These calculated values have been blurred a little, so none is exact.

For the ΔΦBn for Sn for Si in the film (site 7, with 7 Ti and 2 Si as neighbours) at a contact of amorphous Ti0.62Si0.38 on Si, sample 1, the approximate r2SCAN (VASP, relaxed, spin orbit: False) value is about -0.2 eV.
What does approximate DFT-r2SCAN give for the segregation energy from bulk Si of B substituting for Ge or Si at the Ge/Si(110) heterointerface (2D concentration of 0.8×10¹⁴ atoms per cm²)? -0.28 eV.
What does approximate DFT-HSE06 give for the binding energy (neutral pair from neutral constituents, positive means attraction) of the Mg-vacancy pair (Mg_Al–v_Al) in alpha-aluminum oxide (remark: Mg_Al–v_Al(0) can rearrange into a lower defect; Mg_Al–v_Al can rearrange into a lower defect; v_Al can rearrange into a lower defect)? about 0.93 eV.
Density functional theory with approximate DFT-r2SCAN puts the energy to transfer the dopant from the In₀.₅Ga₀.₅P interior to the interface for substitutional B on the Al, Ga or In site at the In₀.₅Al₀.₅P/In₀.₅Ga₀.₅P(001) heterointerface (2D concentration of 0.78×10¹⁴ atoms per cm²) at about 0.03 eV.
Note that the approximate DFT-HSE06 binding energy (neutral pair from neutral constituents, positive means attraction) for the As-N pair (As_Ga–N_As) in zinc-blende gallium arsenide (F4̄3m, No. 216) is about 1.50 eV.
In approximate dielectric-dependent hybrid with spin–orbit coupling, the conduction band lineup (second layer measured from the first layer) associated with the BaSnO₃/SrZr₀.₂₅Hf₀.₇₅O₃ heterojunction grown on BaSnO₃(001) (remark: this method failed a lab check: barrier for electrons) is about 3.38 eV.
The barrier to migration in the [0 1 0] direction for Clᵢ diffusion in gallium(III) oxide (C2/m, No. 12, β-phase, 1- charge state), according to approximate DFT-HSE06, is 0.0 eV.
